Surrogate-model predictions

Calculations on N on the O sublattice in the first coordination shell of K occupying one Hf site in polar orthorhombic HfO2 with ML-HSE06 (remark: shallow levels aren't counted) yield a transition level above valence band (-2/-4) of 3.06 eV. Calculations on a vacancy of Si next to interstitial Ni in 4H-SiC with ML-predicted HSE06 (remark: shallow levels aren't counted) yield a -1/-2 charge-state transition energy above the VBM of 2.11 eV. Calculations on Sr on the Ga sublattice and a single B atom replacing Ga on neighbouring sites in wurtzite GaN [P63mc] with ML-HSE06 (remark: shallow levels aren't counted) yield a +1/0 thermodynamic level (from VBM) of 0.3 eV.